# Values estimated by a neural network for materials that may not exist (not calculations)

anti-Th3P4-type Nd4Sb3 | ML-r2SCAN (remark: 4f levels left out) | estimated band gap Eg: 0.0 eV